Values estimated by a neural network (not simulated directly)

Cr2SnS3 (space group Cmc2_1), at 300 K by ML-r2SCAN → median speed (heat carriers) 1.89 km/s
ZnNi2F6 (space group P-31m), at 300 K by ML-r2SCAN+U → median speed (heat carriers) 2.82 km/s
AgAsPdO4 (space group Imma), at 300 K by ML-r2SCAN+U → median speed (heat carriers) 1.99 km/s
SrZr2O5 (space group C2), at 300 K by ML-r2SCAN → median speed (heat carriers) 2.47 km/s
BaZnGeO7 (space group Cmcm), at 300 K by ML-r2SCAN → median speed (heat carriers) 2.46 km/s
Mn2VAgAuF14 (space group P1), at 300 K by ML-r2SCAN+U → median speed (heat carriers) 1.79 km/s
Pb2CrF6 (space group P2/m), at 300 K by ML-r2SCAN → median speed (heat carriers) 1.57 km/s
CaScO(BO3) (space group Pnma), at 300 K by ML-r2SCAN → median speed (heat carriers) 3.56 km/s
Li2C2O4 (space group P2_1/c), at 300 K by ML-r2SCAN → median speed (heat carriers) 3.08 km/s
Cs2ZnGeO4 (space group Pmn2_1), at 300 K by ML-r2SCAN → median speed (heat carriers) 1.70 km/s
MgZn4Cd2CuO8 (space group R-3), at 300 K by ML-r2SCAN → median speed (heat carriers) 2.47 km/s
La3TiO6 (space group R-3), at 300 K by ML-r2SCAN → median speed (heat carriers) 2.66 km/s
Hf2V3As3Se13 (space group C2/m), at 300 K by ML-r2SCAN+rVV10 → median speed (heat carriers) 1.81 km/s
Ca2Hg2As3 (space group C2/m), at 300 K by ML-r2SCAN → median speed (heat carriers) 1.68 km/s
GeTiO4 (space group C2/c), at 300 K by ML-r2SCAN → median speed (heat carriers) 3.53 km/s
BaCaGaSiN (space group P21/m), at 300 K by ML-r2SCAN → median speed (heat carriers) 2.50 km/s
AlS (space group R-3m), at 300 K by ML-r2SCAN+rVV10 → median speed (heat carriers) 3.50 km/s
Ag2VCO2F6 (space group P-1), at 300 K by ML-r2SCAN → median speed (heat carriers) 1.75 km/s
Ti4AlSnGeO12 (space group R3), at 300 K by ML-r2SCAN+U → median speed (heat carriers) 3.19 km/s
Li3Ni2AsO6 (space group C2/m), at 300 K by ML-r2SCAN+U → median speed (heat carriers) 4.36 km/s
MgBiO(BO3) (space group I-4), at 300 K by ML-r2SCAN → median speed (heat carriers) 2.18 km/s
Zn3GeP6Au6S17 (space group R-3), at 300 K by ML-r2SCAN → median speed (heat carriers) 1.41 km/s
CrRuF6 (space group R-3), at 300 K by ML-r2SCAN → median speed (heat carriers) 3.63 km/s
Ba3PdSnO6 (space group R-3c), at 300 K by ML-r2SCAN+U → median speed (heat carriers) 2.48 km/s
Lu5Mo2O12 (space group Pmn21), at 300 K by ML-r2SCAN+U → median speed (heat carriers) 2.69 km/s
Ra2TeO5 (space group C2/c), at 300 K by ML-r2SCAN → median speed (heat carriers) 1.86 km/s
CsZnScS3 (space group Pnma), at 300 K by ML-r2SCAN+rVV10 → median speed (heat carriers) 2.04 km/s
B6N (space group R-3m), at 300 K by ML-r2SCAN → median speed (heat carriers) 7.00 km/s
MnPtF6 (space group P-31c), at 300 K by ML-r2SCAN+U → median speed (heat carriers) 2.19 km/s
NiZnInF7 (space group R3), at 300 K by ML-r2SCAN → median speed (heat carriers) 2.58 km/s
KCoIO6 (space group P312), at 300 K by ML-r2SCAN → median speed (heat carriers) 2.85 km/s
Ba6Cd6ZrSe14 (space group I4/mcm), at 300 K by ML-r2SCAN+rVV10 → median speed (heat carriers) 1.65 km/s